Properties predicted by machine learning for real and hypothetical materials (not calculations).

When In<sub>5</sub>Mg<sub>6</sub>Sc (Immm) is calculated with ML-DFT-r2SCAN, the plasma frequency is 5.64 eV.